Estimated by a model fitted to DFT

Compound, Space group, Case, Method, Migration barrier [eV]
SiC, #186, "nitrogen diffusing interstitially, 4H, +2 charge state", ML-r2SCAN meta-GGA, 2.17